Neural-network predictions for possibly hypothetical materials (not calculations).

Crystal & Symmetry & System & Functional & Remark & Ionization energy [eV] \\
\hline
KNdS2 & No. 166 & (0001) surface plane & ML-r2SCAN+rVV10 & 4f levels left out & 2.47 \\
CdFe2SSe4Zn & No. 4 & (11-2) surface plane & ML-r2SCAN+rVV10 & - & 5.85 \\
Na3AlO4 & P21/c & (102) surface & ML-DFT (r2SCAN) & - & 3.65 \\
F6Li3Sc & No. 12 & (11-1) surface plane & ML-DFT (r2SCAN) & - & 9.08 \\
SrPdTeO6 & P312 & (0001) surface & ML-DFT (r2SCAN) & - & 3.99 \\
Ca3I2Si & No. 70 & (010) surface plane & ML-r2SCAN+rVV10 & - & 3.37 \\
Cu2MoO8W & No. 2 & (110) surface plane & ML-DFT (r2SCAN) & - & 7.52 \\
B3Be4O9Rb & No. 62 & (101) surface plane & ML-r2SCAN+rVV10 & - & 5.69 \\
O4ScTa & No. 13 & (100) surface plane & ML-DFT (r2SCAN) & - & 6.98 \\
K3S8Sc3Ti & No. 166 & (0001) surface plane & ML-r2SCAN+rVV10 & - & 1.97 \\
InMg2N4Sb & No. 7 & (010) surface plane & ML-DFT (r2SCAN) & - & 5.09 \\
Na4O5W & No. 6 & (001) surface plane & ML-r2SCAN+U & - & 3.87 \\
Na3Y8CuSe8S6 & P21/c & (10-2) surface & ML-DFT (r2SCAN) & - & 4.88 \\
AuH3K & No. 65 & (010) surface plane & ML-r2SCAN+rVV10 & - & 3.99 \\
BaLi5O11RhW2 & No. 15 & (100) surface plane & ML-DFT (r2SCAN) & - & 3.35 \\
B2Mg3O6 & No. 58 & (101) surface plane & ML-DFT (r2SCAN) & - & 6.43 \\
Ac2MgHfO6 & P21/c & (011) surface & ML-r2SCAN+rVV10 & - & 4.88 \\
In3Sb4ScSe17Sn6 & No. 5 & (10-1) surface plane & ML-r2SCAN+rVV10 & - & 4.88 \\
SnC2NH8I3 & No. 6 & (102) surface plane & ML-r2SCAN+rVV10 & - & 5.52 \\
HfLa2NiO6 & No. 14 & (112) surface plane & ML-r2SCAN+U & - & 5.77 \\
Sr2Ca4Te3Br6 & P4/mmm & (112) surface & ML-r2SCAN+rVV10 & - & 4.96 \\
SrTiGe2O7 & P4bm & (100) surface & ML-DFT (r2SCAN) & - & 6.86 \\
Sr6Ga2Mo3P2O20 & Pnna & (010) surface & ML-DFT (r2SCAN) & - & 3.47 \\
Cd3Hg3Mg2Te8 & No. 42 & (100) surface plane & ML-DFT (r2SCAN) & - & 5.56 \\